Estimated by a model fitted to DFT

According to estimated r²SCAN+rVV10, I4/mmm NbGa3(112) on Pnma Sr2Sn(001) (remark: this method failed a lab check: work of separation) has a work of separation per unit area of 1.59 J/m2. According to estimated r²SCAN+rVV10, rhombohedral bismuth(01-15) on top of orthorhombic BaPd(010) has a work of separation per unit area of 1.07 J/m2.